Formula  Theory  Remark  Young's modulus (Y) [GPa]
amorphous Si54B35Al11 oxynitride with 6% N  ML-r2SCAN+rVV10  a learned potential made the glass  57
Si0.71B0.19La0.1O0.966N0.592 glass  ML-r2SCAN+rVV10  a learned potential made the glass  105
87Al2O3–13Ga2O3 glass (mol%)  ML-r2SCAN+rVV10  a learned potential made the glass  158
96.9SiO2–3.1Sc2O3 glass (mol%)  ML-r2SCAN+rVV10  a learned potential made the glass  67
As50Ge31S19 glass  ML-r2SCAN+rVV10  a learned potential made the glass  39.6
92.5SiO2–7.5Nb2O5 glass (mol%)  ML-r2SCAN+rVV10  a learned potential made the glass  62
amorphous Ti38La36Ge26 oxide  ML-r2SCAN+rVV10  a learned potential made the glass  88
amorphous P62B32Ti6  ML-DFT (r2SCAN)  a learned potential made the glass; the modulus is about 15% above a fully relaxed glass's  99
glassy Co65Al28Zr7  ML-DFT (r2SCAN)  a learned potential made the glass; the modulus is about 15% above a fully relaxed glass's  148
Sb21Se30Te45S4 glass  ML-r2SCAN+rVV10  a learned potential made the glass  19.5
La88H12 glass (ρ = 2.269 g/cm³)  ML-r2SCAN+rVV10  a learned potential made the glass  37.0
Ge11In28Te33Se28 glass  ML-r2SCAN+rVV10  a learned potential made the glass  27.4
49.6SiO2–18B2O3–17.3P2O5–15Ta2O5 glass (mol%)  ML-r2SCAN+rVV10  a learned potential made the glass  57
amorphous Fe52Zr42Ti6 oxide  ML-r2SCAN+rVV10  a learned potential made the glass  119
glassy Co28Fe26Nb28W18  ML-DFT (r2SCAN)  a learned potential made the glass; the modulus is about 15% above a fully relaxed glass's  152
amorphous Ti50Si41Al9 oxide  ML-r2SCAN+rVV10  a learned potential made the glass  82
65.8TiO2–29.5La2O3–4.7Ta2O5 glass (mol%)  ML-r2SCAN+rVV10  a learned potential made the glass  97
Ti0.74Nb0.26O0.956N0.782 glass  ML-r2SCAN+rVV10  a learned potential made the glass  150
amorphous Zr44Zn36Si20 oxide  ML-r2SCAN+rVV10  a learned potential made the glass  109
Hf0.62Sr0.38O0.648N0.648 glass  ML-r2SCAN+rVV10  a learned potential made the glass  96
amorphous Co78B13Nb9  ML-DFT (r2SCAN)  a learned potential made the glass; the modulus is about 15% above a fully relaxed glass's  168
amorphous Mg37Ta27Si19La17 oxide  ML-r2SCAN+rVV10  a learned potential made the glass  97
In13Ge8Se79 glass  ML-r2SCAN+rVV10  a learned potential made the glass  18.1
amorphous Ti47B32P21 oxide  ML-r2SCAN+rVV10  a learned potential made the glass  68